Estimates for ideal, clean interfaces

We ran estimated r2SCAN+rVV10 on SnF4(001) (I4/mmm) covered by FeNi3(100) (Pm-3m) (remark: this method failed a lab check: work of separation) and found that its work of separation is 0.86 J/m².